Estimates, from a fitted model

# ML-estimated band gap [electron-volts]; ML-estimated formation energy [eV/atom]; ML-estimated optical dielectric constant
Sb0.73Co0.27O2 | 1.95, -1.58, 4.1
Na5.25Li1.75AlH2C4O12Cl4 | 6.27, -1.92, 2.3
Cs2Mg0.92Fe0.08Sn3Se8 | 1.78, -0.84, 5.3
CeY3Te6 | 0.71, -1.63, 11
Cl5Bi0.8Lu3.2Te | 1.66, -2.05, 5.1
Cd0.66Zn0.34Se | 1.97, -0.76, 6.1
CsB5CuO9 | 3.21, -2.43, 2.5
Ca0.71SeSn0.29 | 1.86, -1.67, 8
BaTa2B2O9 | 4.00, -3.03, 3.7
NaSrBO3 | 5.80, -2.84, 2.7
Ba2CuP1.9Nb0.1O8 | 2.92, -2.78, 2.8
Li2TeSO6 | 4.82, -1.79, 3.0
BiSBr0.92Cl0.08 | 1.90, -0.58, 8
Ca2Al0.96Ti0.04TaO6 | 4.72, -3.44, 3.9
Mn9BeGeN8 | 1.79, -0.53, 7.8
EuSc2GeO5 | 1.90, -3.22, 5.2
RbP3(WO6)2 | 1.77, -2.36, 3.0
Rb0.7Li0.3Br | 6.70, -1.97, 2.5
Sr2LiAg3O5 | 1.19, -1.50, 6.6
LiO1.44N1.56 | 3.25, -0.76, 2.6
Ba3Ge0.92Sn0.08Sb2Se8 | 1.12, -1.17, 8
ErSbS3 | 1.52, -1.28, 8
Rb0.92In0.9Sn0.08Se2 | 2.33, -1.02, 4.8
SrN0.99C0.01 | 0.75, -0.68, 6.4